compound, method, remark, ideal work of separation with unrelaxed surfaces [J/m²]
Al₂O₃ with a largely disordered ScLa metal gate, ML-DFT-r2SCAN, a learned potential made the glass, 4.23
largely disordered Al3Hf on amorphous Al2O3 with 4.5 O/nm² between them, ML-DFT-r2SCAN, a learned potential made the glass, 2.48
crystalline VWN2 on amorphous Al2O3 with 2 O/nm² between them, ML-DFT-r2SCAN, a learned potential made the glass, 2.42
ZrO₂ with an Al metal gate, ML-DFT-r2SCAN, a learned potential made the glass, 2.11
HfO₂ with a Pb₃Si metal gate, ML-DFT-r2SCAN, a learned potential made the glass, 0.39
Al₂O₃ with a V₃Ag metal gate, ML-DFT-r2SCAN, a learned potential made the glass, 1.26
"Al₂O₃ with a crystalline Ta₃WN₄ metal gate, interfacial oxygen 2 nm⁻²", ML-DFT-r2SCAN, a learned potential made the glass, 1.64
HfO₂ with a Co₃Cr metal gate, ML-DFT-r2SCAN, a learned potential made the glass, 2.33
ZrO₂ with a crystalline NbAlN₂ metal gate, ML-DFT-r2SCAN, a learned potential made the glass, 3.12
Al₂O₃ with a crystalline Ta₃Be metal gate, ML-DFT-r2SCAN, a learned potential made the glass, 3.45
"Al₂O₃ with a largely disordered Mg metal gate, interfacial oxygen 7 nm⁻²", ML-DFT-r2SCAN, a learned potential made the glass, 2.93
VTc on amorphous ZrO2, ML-DFT-r2SCAN, a learned potential made the glass, 3.15
"ZrO₂ with a Zn₃Pd metal gate, interfacial oxygen 7 nm⁻²", ML-DFT-r2SCAN, a learned potential made the glass, 3.58
Al₂O₃ with a largely disordered Pb₃Al metal gate, ML-DFT-r2SCAN, a learned potential made the glass, 0.68
HfO₂ with a SrZr metal gate, ML-DFT-r2SCAN, a learned potential made the glass, 2.73
HfO₂ with a GaPb metal gate, ML-DFT-r2SCAN, a learned potential made the glass, 0.35
"Al₂O₃ with a BiMo metal gate, interfacial oxygen 7 nm⁻²", ML-DFT-r2SCAN, a learned potential made the glass, 1.64
SiO₂ with an IrTi metal gate, ML-DFT-r2SCAN, a learned potential made the glass, 2.03
HfO₂ with a Pb₃Mo metal gate, ML-DFT-r2SCAN, a learned potential made the glass, 0.31
Al₂O₃ with an Ag₃Re metal gate, ML-DFT-r2SCAN, a learned potential made the glass, 0.58
AuRh on amorphous ZrO2, ML-DFT-r2SCAN, a learned potential made the glass, 0.87
ZrO₂ with a ReZr metal gate, ML-DFT-r2SCAN, a learned potential made the glass, 3.93
ZrO₂ with a Ca₃Ta metal gate, ML-DFT-r2SCAN, a learned potential made the glass, 3.48
"HfO₂ with a crystalline MoCoC₂ metal gate, interfacial oxygen 4.5 nm⁻²", ML-DFT-r2SCAN, a learned potential made the glass, 2.81